compound & symmetry & theory & lowest plasmon [eV] \\
\hline
La$_{2}$Pt$_{4}$ScSi$_{3}$ & P-4m2 & ML-DFT (r2SCAN) & 14.9 \\
Hf$_{2}$O$_{2}$Sc & Immm & ML-DFT (r2SCAN) & 8.9 \\
NiAuTe & Cc & ML-DFT (r2SCAN) & 15.5 \\
HfSi$_{4}$Ta & P6/mmm & ML-DFT (r2SCAN) & 19.9 \\
CrIrRh$_{2}$ & Amm2 & ML-DFT (r2SCAN) & 11.2 \\
Sb$_{4}$Si$_{3}$Y$_{2}$Zn & P2$_{1}$/m & ML-DFT (r2SCAN) & 15.7 \\
Ba$_{5}$Co$_{6}$Fe$_{4}$Ir$_{15}$ & P-1 & ML-DFT (r2SCAN) & 13.2 \\
AlCaSiZn & P4mm & ML-DFT (r2SCAN) & 13.8 \\
Ge$_{2}$IrLa & C2/m & ML-DFT (r2SCAN) & 15.2 \\
Nb$_{5}$Ni$_{4}$Zn & P4/mmm & ML-DFT (r2SCAN) & 15.9 \\
LaRuSi & P-62m & ML-DFT (r2SCAN) & 14.7 \\
CuMo$_{2}$Zn$_{6}$ & C2/m & ML-DFT (r2SCAN) & 15.3 \\
B$_{6}$Tm$_{2}$Zn$_{3}$ & Cmmm & ML-DFT (r2SCAN) & 18.0 \\
CuLa$_{6}$Ni$_{5}$ & P4mm & ML-DFT (r2SCAN) & 11.1 \\
ThNi2P2 & Pnma & ML-DFT (r2SCAN) & 17.7 \\
Cu3Co & Pmmm & ML-DFT (r2SCAN) & 10.6 \\
Au$_{2}$CaCu$_{9}$Pd$_{2}$Zn$_{9}$ & P4$_{2}$/mmc & ML-DFT (r2SCAN) & 11.0 \\
Cu$_{2}$GaLa & Amm2 & ML-DFT (r2SCAN) & 12.7 \\
Sc6Ir5Ag & Immm & ML-DFT (r2SCAN) & 12.3 \\
Cu$_{3}$Mg$_{4}$Ni & P4/mmm & ML-DFT (r2SCAN) & 12.2 \\
Al$_{3}$CoCu$_{2}$ & P4/mmm & ML-DFT (r2SCAN) & 18.1 \\
Co$_{3}$Cu$_{3}$Ga$_{12}$RhY$_{15}$ & Pmm2 & ML-DFT (r2SCAN) & 13.8 \\
Be2Nb3W2 & C2/m & ML-DFT (r2SCAN) & 20.5 \\
CdSb$_{6}$Sn$_{2}$TeY$_{10}$ & P2$_{1}$/c & ML-DFT (r2SCAN) & 14.6 \\
Ga$_{3}$In$_{2}$SbSr$_{5}$ & P-6m2 & ML-DFT (r2SCAN) & 11.2 \\
Ga$_{2}$Gd$_{3}$ & C2/m & ML-DFT (r2SCAN) & 13.2 \\
Al$_{3}$NiPd$_{2}$Ti$_{3}$ & P-62m & ML-DFT (r2SCAN) & 15.2 \\
ordered Nb$_{3}$In$_{0.5}$Al$_{0.5}$ & Pm-3 & ML-DFT (r2SCAN) & 18.9 \\
Cu$_{2}$K & Pm-3 & ML-r2SCAN+rVV10 & 6.4 \\
ordered Hf$_{0.5}$Zr$_{0.5}$RhCuIn & P-4m2 & ML-DFT (r2SCAN) & 13.9 \\
Al$_{2}$Co$_{2}$Mg & P4/mbm & ML-DFT (r2SCAN) & 17.2 \\
BaCuGe$_{2}$Mg & I-4m2 & ML-DFT (r2SCAN) & 12.5 \\